Machine-learning estimates, not calculations

formula, theory, remark, work per unit area to separate the interface into two free surfaces [J/m^2]
F-43m InSb(110) on F-43m ZnSe(110), ML-estimated r2SCAN+rVV10, -, 0.4
R-3m Pt3Te4(0001) on P6/mmm YGa2(0001), ML-estimated r2SCAN+rVV10, -, 2.7
LiH (100) deposited on BaSe (100), ML-estimated r2SCAN+rVV10, -, 0.3
InF3 (10-14) deposited on AgI (110), ML-estimated r2SCAN+rVV10, -, 0.5
PdCoO2 (0001) deposited on AcH2 (110), ML-estimated r2SCAN+rVV10, -, 3.9
Ti (0001) deposited on WTe2 (001), ML-estimated r2SCAN+rVV10, -, 1.9
IrO2 (100) deposited on Nb2GaC (0001), ML-estimated r2SCAN+rVV10, -, 5.5
Cmcm NbB(111) on Pa-3 PdSb2(111), ML-estimated r2SCAN+rVV10, -, 3
ScGe (001) deposited on Ag2ZnSiS4 (010), ML-estimated r2SCAN+rVV10, this method failed a lab check: work of separation, 1
Cmcm SrSn(010) on P42/mnm IrO2(100), ML-estimated r2SCAN+rVV10, -, 2.4
P6/mmm SrPd5(0001) on P4/nmm CaHBr(001), ML-estimated r2SCAN+rVV10, this method failed a lab check: work of separation, 0.6
P63/mmc RhTe(10-10) on P4/mcc NbTe4(100), ML-estimated r2SCAN+rVV10, -, 0.4